The numbers that follow are not calculations or measurements: all are machine-learned estimates of what the specified method would give. Some random noise has been added.

At the estimated HSE06 level, the defect-pair binding energy for a complex of a single Ni adatom and a single Zn adatom at nearest-neighbour separation in single-layer MoS2 (remark: all defects neutral) is 1.9 eV.
In estimated r2SCAN+rVV10, the relaxed interfacial work of separation associated with the Co(0001)/tetragonal zirconia-structured ZrO2(001) boundary decorated with 0.62 ML of C (remark: this method failed a lab check: a work of adhesion's change between two substrates) is 0.69 J/m^2.
Checked the estimated r2SCAN energy of segregation (dopant at the optimal interface site minus dopant in the semiconductor) for a substitutional S atom at the plane of contact between HfNi2Si2 and Si(001) (remark: an idealized interface) and got about -1.8 eV.
According to estimated r2SCAN, the relaxed work of separation (cost per unit area of detaching the film, with the impurity on the more favourable face) for Bi(0001) deposited over B at an areal density of 11.5 nm^-2 on ThO2(111) (remark: not checked against measurements) equals 0.5 J/m^2.
The estimated HSE06 data give the E_bind for neutral pair from neutral constituents (positive if bound) for the Zr-N pair (Zr(Mo)–N(S)) in 2H-molybdenum(IV) sulfide as 0.43 eV.
The estimated HSE06 functional places the association energy (positive = bound) for neutral pair from neutral constituents for a Te atom occupying a P lattice site neighboring a Mo atom occupying an In lattice site (TeP–MoIn) in zinc blende indium phosphide (No. 216) at about 0.29 eV.
Result for Te at a site normally held by Si at the interface of Si(001) with an overlayer of a-Ta0.7Ga0.3O2.2 (remark: an idealized interface; a learned potential made the glass), estimated r2SCAN level, interface segregation energy (lowest-energy interface site minus semiconductor bulk site): about -0.39 eV.
In the estimated HSE06 description of a monovacancy with one Te and two S substituted in its first shell in elemental silicon (Si) (remark: all defects neutral), the overall binding energy is about 8.3 eV.
Going by estimated HSE06, the binding energy of the added interstitial for the B_i defect added to a vacant site bordered by two Mg in substitutional positions in diamond cubic Si (Fd-3m) (remark: all defects neutral) should be 3.4 eV.
System: Sn on Si(110) with one S atom in an interstitial position at the interface (remark: an idealized interface); functional: estimated r2SCAN; best-site segregation energy (interface minus semiconductor interior): -2.5 eV.
